ML-DFT (r2SCAN) predicts that gallium chromium oxide (GaCrO₃) (Pnma) has a hole mass of 5 m_e.
ML-r²SCAN+U predicts that lithium titanium bismuth oxide (LiTi₂BiO₆) (R3) has a hole mass of 3.1 m_e.
ML-DFT (r2SCAN) predicts that CaGe₇N₁₀ (Pc) has a hole mass of 5 m_e.
ML-DFT (r2SCAN) predicts that La2GeWO8 (I-4) has a hole mass of 5 m_e.
ML-r²SCAN+rVV10 predicts that BiBrClH (R3m) has a hole mass of 1.5 m_e.
ML-DFT (r2SCAN) predicts that potassium cobalt iron hydride (K₂CoFeH₆) (P-3m1) has a hole mass of 11 m_e.
ML-DFT (r2SCAN) gives CsY5S8 (P-4) a hole mass of 1.7 m_e.
ML-DFT (r2SCAN) predicts that HfIrO₁₀Si₂Sr₂ (C2/c) has a hole mass of 4 m_e.
ML-DFT (r2SCAN) predicts that calcium carbide (Ca₂C₃) (Fdd2) has a hole mass of 1.4 m_e.
ML-DFT (r2SCAN) gives CK₅O₃Se₃Tl (P2₁/m) a hole mass of 4 m_e.
ML-r²SCAN+rVV10 gives As9H3BBr4F2N2 (P-1) a hole mass of 2.3 m_e.
ML-r²SCAN+rVV10 gives K2Ag2ThTe4 (C2/m) a hole mass of 0.7 m_e.
ML-r²SCAN+rVV10 predicts that mercury barium lead bromide (HgBa₂PbBr₈) (P2/m) has a hole mass of 1.9 m_e.
ML-r²SCAN+rVV10 predicts that NaBaSb (P-62m) has a hole mass of 0.4 m_e.
ML-DFT (r2SCAN) gives cesium gallium rhodium fluoride (Cs₃Ga₂RhF₁₃) (P6₃/mmc) a hole mass of 31 m_e.
ML-DFT (r2SCAN) gives N₁₈P₈Sr₃Zr₂ (P2₁2₁2₁) a hole mass of 4 m_e.